1. BaAuZn2 (R3m): ML-DFT-r2SCAN reflectance (λ = 450 nm) 46.7 %
2. Nb2PdF (R-3m): ML-DFT-r2SCAN reflectance (λ = 450 nm) 52.8 %
3. Ba3Al3Zn4Pd3Au6 (Pm): ML-DFT-r2SCAN reflectance (λ = 450 nm) 55.1 %
4. MnRh4Ca5 (P4/mmm): ML-DFT-r2SCAN reflectance (λ = 450 nm) 44.3 %
5. YIn (Pmma): ML-DFT-r2SCAN reflectance (λ = 450 nm) 57.6 %
6. SrFePtB2 (I-4m2): ML-DFT-r2SCAN reflectance (λ = 450 nm) 36.9 %
7. MoZn2Ga (P21/m): ML-DFT-r2SCAN reflectance (λ = 450 nm) 44.2 %
8. BaTi4TlPtS6 (Cm): ML-r²SCAN+rVV10 reflectance (λ = 450 nm) 32.8 %